Values estimated by a neural network for real and hypothetical materials:

We ran ML-DFT-r2SCAN on orthorhombic Sr6CaCu2Si9Ni6 [Pmmm] and found that its unscreened plasma energy of free electrons is 3.6 eV.

We ran ML-DFT-r2SCAN on Cu3Ru2 [P4/mmm] and found that its unscreened plasma energy of free electrons is 5.7 eV.

We ran ML-DFT-r2SCAN on HfVZn2 [Pmn21] and found that its unscreened plasma energy of free electrons is 2.5 eV.

We ran ML-DFT-r2SCAN on LaRh2SiAs [P4/mmm] and found that its unscreened plasma energy of free electrons is 3.7 eV.

When monoclinic Cu6CaAs2 [C2/m] is calculated with ML-DFT-r2SCAN, the unscreened plasma energy of free electrons is 4.3 eV.

When SrRh2N9 [P6/mmm] is calculated with ML-DFT-r2SCAN, the unscreened plasma energy of free electrons is 2.3 eV.

When Cs2MnCo2Te6 [Cmcm] is calculated with ML-r²SCAN+rVV10, the unscreened plasma energy of free electrons is 1.8 eV.

When PdCu3Pt2 [C2/m] is calculated with ML-DFT-r2SCAN, the unscreened plasma energy of free electrons is 5.2 eV.

We ran ML-r²SCAN+rVV10 on orthorhombic Ti3Te4S2 [Fmm2] and found that its unscreened plasma energy of free electrons is 1.9 eV.

When tetragonal TiP2 [I4/mcm] is calculated with ML-DFT-r2SCAN, the unscreened plasma energy of free electrons is 2.7 eV.

When RuPtBi4 [P2/m] is calculated with ML-r²SCAN+rVV10, the unscreened plasma energy of free electrons is 4.8 eV.

We ran ML-DFT-r2SCAN on hexagonal La2In [P63/mmc] and found that its unscreened plasma energy of free electrons is 2.9 eV.

When monoclinic Ir8Al2B [C2/m] is calculated with ML-DFT-r2SCAN, the unscreened plasma energy of free electrons is 3.2 eV.

When K3Cu11Ir3 [R-3m] is calculated with ML-DFT-r2SCAN, the unscreened plasma energy of free electrons is 3.1 eV.

When orthorhombic Ba2Ga2Sn [Cmmm] is calculated with ML-DFT-r2SCAN, the unscreened plasma energy of free electrons is 3.5 eV.

We ran ML-DFT-r2SCAN on orthorhombic Ba3La3Sn8Ge4Sb4 [Cmmm] and found that its unscreened plasma energy of free electrons is 3.2 eV.

When orthorhombic SrInHg3 [Pmn21] is calculated with ML-r²SCAN+rVV10, the unscreened plasma energy of free electrons is 4.1 eV.

When Y2Au4ZnSn3 [P-4m2] is calculated with ML-DFT-r2SCAN, the unscreened plasma energy of free electrons is 4.7 eV.

We ran ML-DFT-r2SCAN on orthorhombic Ho3IrGa5 [Amm2] and found that its unscreened plasma energy of free electrons is 2.9 eV.

We ran ML-DFT-r2SCAN on cubic ZrV2 [Fd-3m] and found that its unscreened plasma energy of free electrons is 3.1 eV.

We ran ML-DFT-r2SCAN on tetragonal La2ZnGa7 [P-4m2] and found that its unscreened plasma energy of free electrons is 4.3 eV.

We ran ML-r²SCAN+rVV10 on monoclinic YAl2SnSe4 [P2/m] and found that its unscreened plasma energy of free electrons is 3.1 eV.

We ran ML-DFT-r2SCAN on monoclinic Fe4Co4NiPd [Cm] and found that its unscreened plasma energy of free electrons is 6.0 eV.

We ran ML-DFT-r2SCAN on tetragonal Ti23N40 [I4/mmm] and found that its unscreened plasma energy of free electrons is 1.9 eV.

We ran ML-DFT-r2SCAN on triclinic Ba3Y6Mg6TlIn12 [P-1] and found that its unscreened plasma energy of free electrons is 2.3 eV.

We ran ML-DFT-r2SCAN on tetragonal Ca2Pt3MoZn4 [P-4m2] and found that its unscreened plasma energy of free electrons is 3.2 eV.

When triclinic Sr12Al2Ag5Bi5 [P-1] is calculated with ML-DFT-r2SCAN, the unscreened plasma energy of free electrons is 1.4 eV.

When hexagonal NaPd3Sb2 [P6/mmm] is calculated with ML-DFT-r2SCAN, the unscreened plasma energy of free electrons is 4.4 eV.

When tetragonal Ba2Al6Ag6SbPt4 [P-4m2] is calculated with ML-DFT-r2SCAN, the unscreened plasma energy of free electrons is 4.3 eV.

We ran ML-r²SCAN+rVV10 on tetragonal Sr2PdAu3Sb4 [P-4m2] and found that its unscreened plasma energy of free electrons is 4.0 eV.

When orthorhombic Mn4Cr9B32Mo3 [Imm2] is calculated with ML-DFT-r2SCAN, the unscreened plasma energy of free electrons is 2.3 eV.

When tetragonal Zr10ZnGe5 [I422] is calculated with ML-DFT-r2SCAN, the unscreened plasma energy of free electrons is 2.5 eV.